Estimates for ideal, clean interfaces

P4/nmm BiOF (001) deposited on F-43m GaP (110); ML-r2SCAN+rVV10; work of separation (WoS): 0.62 J m⁻²
Fm-3m YH2 (111) deposited on F-43m ScPtSb (110); ML-r2SCAN+rVV10 (remark: this method failed a lab check: work of separation); work of separation (WoS): 1.71 J m⁻²
P6/mmm BaAg5 (0001) deposited on Pm-3m YB6 (111); ML-r2SCAN+rVV10; work of separation (WoS): 1.55 J m⁻²
Pnma NiGe (001) deposited on P6_3/mmc TiSe (10-10); ML-r2SCAN+rVV10; work of separation (WoS): 1.11 J m⁻²
P6_3/mcm Y5Ge3 (10-10) deposited on Pnma Co2Si (001); ML-r2SCAN+rVV10; work of separation (WoS): 3.14 J m⁻²
Fd-3m Si (110) deposited on P2_1/m HfSe3 (001); ML-r2SCAN+rVV10; work of separation (WoS): 0.76 J m⁻²
Pm-3m TmAu(100) on I-42d SiO2(110); ML-r2SCAN+rVV10 (remark: this method failed a lab check: work of separation); work of separation (WoS): 2.94 J m⁻²
Im-3m Cs (110) deposited on I4_1/amd Mo2N (001); ML-r2SCAN+rVV10; work of separation (WoS): 0.77 J m⁻²
P42/mmc PtS(101) on Fd-3m Y2Ti2O7(100); ML-r2SCAN+rVV10; work of separation (WoS): 1.3 J m⁻²
P4/mbm V3B2 (201) deposited on I-42d CuAlTe2 (110); ML-r2SCAN+rVV10 (remark: this method failed a lab check: work of separation); work of separation (WoS): 2.18 J m⁻²
Fm-3m Rh (111) deposited on Pnma SrCaSn (100); ML-r2SCAN+rVV10 (remark: this method failed a lab check: work of separation); work of separation (WoS): 2.01 J m⁻²
Ag(001) on MgTiO3(10−14) (ilmenite structure); ML-r2SCAN+rVV10 (remark: this method failed a lab check: a work of adhesion's change between two substrates); interfacial cleavage energy: 0.73 J m⁻²
Pm-3m NbIr3 (110) deposited on I4/mmm NbGa3 (001); ML-r2SCAN+rVV10; work of separation (WoS): 4.69 J m⁻²
Im-3m Mo (100) deposited on I4_1/amd TiO2 (112); ML-r2SCAN+rVV10 (remark: this method failed a lab check: work of separation); work of separation (WoS): 2.02 J m⁻²
Fm-3m TiN (100) deposited on P-3m1 Ni2In3 (01-11); ML-r2SCAN+rVV10; work of separation (WoS): 1.8 J m⁻²
P3m1 CuScS2 (11-20) deposited on Fm-3m HfO2 (111); ML-r2SCAN+rVV10; work of separation (WoS): 0.98 J m⁻²